Estimated by a model fitted to DFT

| Crystal | Space group | Case | Theory | Result |
|---|---|---|---|---|
| monoclinic HfO2 | - | -2 state of Te on the O site paired with a O vacancy | ML-estimated r2SCAN | long-range migration barrier 3.54 eV |
| zinc-blende CdTe | - | W interstitial in charge state 0 | ML-r2SCAN | rate-limiting migration barrier 0.87 eV |
| Ga2O3 | C2/m | B migration by the interstitial mechanism, β-phase, charge +1 | surrogate r2SCAN | energy barrier for diffusion (excluding formation) 1.32 eV |
| ZnSe | F-43m | interstitial Fe atom, q = +2, zinc-blende | ML-r2SCAN | hopping barrier for long-range diffusion 0.54 eV |
| HfZrO4 | Pc | mobile interstitial Cr in charge state +3, ordered ferroelectric | ML-HSE06 | migration barrier 2.73 eV |
| SiC | P63mc | vacancy-mediated Nb diffusion, 4H, on C's site, paired with a vacancy of C, charge 0 | estimated HSE06 | kinetic barrier to long-range diffusion 5.1 eV |
| AlAs | - | +1 state of interstitial I, zinc-blende | surrogate r2SCAN | migration barrier 1.25 eV |
| ZrSiO4 | - | interstitial Br in charge state +3, zircon-type | ML-predicted r2SCAN | migration barrier 0.92 eV |